crystal	space group	functional	interband contribution to ε$_2$ at 3 eV
CoInNi$_2$WZr$_2$	Cm, No. 8	ML-r²SCAN	19.7
Co$_2$Ge$_2$LaY	P$\bar{3}$m1, No. 164	ML-r²SCAN	8.3